None of the values below was calculated or measured; each is a machine-learned estimate of what the named method would yield. Some random noise has been added.

As for one Se atom in place of a host Si atom where Fe3Si meets Si (111) (remark: an idealized interface), the dopant segregation energy (best interface site relative to the semiconductor interior, negative if the interface is preferred) with estimated DFT (r2SCAN) comes out at -1.5 eV.
Next is a complex of an extra Al atom on the monolayer and a single Mn adatom at nearest-neighbour separation in monolayer MoSe2, where estimated hybrid DFT (HSE06) puts the pairing energy (isolated neutral defects minus neutral pair, positive if bound) at about 1.9 eV.
Applied to F at an interstitial site at the buried interface of amorphous Al2Si2O7-covered Ge (100) (remark: an idealized interface; a learned potential made the glass), estimated DFT (r2SCAN) gives the dopant segregation energy (best interface site relative to the semiconductor interior, negative if the interface is preferred) as -2.1 eV.
System: the (Na_i–Nb_i) defect complex in 4H-SiC (P63mc); functional: estimated hybrid DFT (HSE06); pairing energy (neutral pair from neutral constituents, > 0 is attractive): 1.7 eV.
Method: estimated DFT (r2SCAN); property: relaxed work of adhesion; structure: YF3 (010) covered first with 1.3e15 atoms/cm² of N and then with La (001) (remark: not checked against measurements); value: 1.40 J m-2.
In the estimated r2SCAN+rVV10 description of Ni (111) on Bi2O3 (-101) with B at a coverage of 0.17 ML where the two meet (remark: this method failed a lab check: a work of adhesion's change between two substrates), the interfacial work of separation (both surfaces relaxed, impurity retained by the one that binds it more strongly) is about 2.2 J m-2.
With exchange and correlation described by estimated hybrid DFT (HSE06), the binding energy (positive if they attract) (between neutral defects) for C_Ge-W_i in diamond-cubic Ge (Fd-3m, #227) is 1.7 eV.
Turning to C on the Ge sublattice at the plane of contact between La5Si3 and Ge (100) (remark: an idealized interface), the estimated DFT (r2SCAN) segregation energy amounts to -1.76 eV.
